ML-HSE06+SOC gives In0.3125Ga0.6875Sb/ZnS0.4375Se0.5625 on InP(110) (remark: this method failed a lab check) a band offset VBM(In0.3125Ga0.6875Sb) − VBM(ZnS0.4375Se0.5625) of 1.88 eV.
ML-HSE06+SOC predicts that the AlSb0.8125As0.1875–Ga0.75Al0.25Sb heterointerface on In0.875Al0.125As(001) (remark: this method failed a lab check) has a band offset VBM(AlAs0.1875Sb0.8125) − VBM(Al0.25Ga0.75Sb) of -0.49 eV.
ML-HSE06+SOC predicts that Mg0.0625Zn0.9375O/In0.3125Al0.4375Ga0.25N on ZnO(0001) (remark: this method failed a lab check) has a band offset VBM(Mg0.0625Zn0.9375O) − VBM(In0.3125Al0.4375Ga0.25N) of -0.03 eV.
ML-HSE06+SOC predicts that ZnSe/Al0.5625Ga0.4375As on GaAs0.6P0.4(110) (remark: this method failed a lab check) has a band offset VBM(ZnSe) − VBM(Al0.5625Ga0.4375As) of -0.73 eV.